Output of a DFT surrogate (not simulated directly):

monoclinic Cd₂In₂Ga₄FeTe₆S₆ in P2₁, at 300 kelvin
functional: ML-r2SCAN+rVV10
isotopically pure lattice thermal conductivity: 3.03 W/(m K)

monoclinic Sc₂O₂IBr in C2/m, at 300 kelvin
functional: ML-r2SCAN+rVV10
isotopically pure lattice thermal conductivity: 4.4 W/(m K)

tetragonal BaAs₂S₄ in P4̄2m, at 300 kelvin
functional: ML-r²SCAN
isotopically pure lattice thermal conductivity: 0.91 W/(m K)

triclinic Sr₂Sb₂O₇ in P1̄, at 300 kelvin
functional: ML-r²SCAN
isotopically pure lattice thermal conductivity: 1.90 W/(m K)

YMgGaS4 in Imma, at 300 K
functional: ML-r²SCAN
isotopically pure lattice thermal conductivity: 6.2 W/(m K)

monoclinic TiCu₂Au₄S₂O₁₆ in C2/m, at 300 kelvin
functional: ML-r²SCAN
isotopically pure lattice thermal conductivity: 2.70 W/(m K)

orthorhombic barium phosphide BaP₁₀ in Cmc2₁, at 300 kelvin
functional: ML-r²SCAN
isotopically pure lattice thermal conductivity: 2.28 W/(m K)

Sr2Ca6Te6I3Cl in P-3m1, at 300 K
functional: ML-r²SCAN
isotopically pure lattice thermal conductivity: 2.05 W/(m K)

monoclinic ZrMo₂O₈ in C2/c
functional: ML-r²SCAN
mean lattice thermal conductivity with one isotope of each element at 300 K by the Boltzmann equation in r2SCAN: 2.87 W/(m K)

monoclinic As₂Ge in C2/m, at 300 kelvin
functional: ML-r2SCAN+rVV10
isotopically pure lattice thermal conductivity: 15.3 W/(m K)

monoclinic C₁₈H₂₂I₂N₂O₇ in C2, at 300 kelvin
functional: ML-r2SCAN+rVV10
isotopically pure lattice thermal conductivity: 1.14 W/(m K)

rhombohedral lanthanum bismuth telluride LaBiTe₃ in R3m, temperature: 300
functional: ML-r2SCAN+rVV10
mean lattice thermal conductivity with one isotope of each element at 300 K by the Boltzmann equation in r2SCAN: 1.80 W/(m K)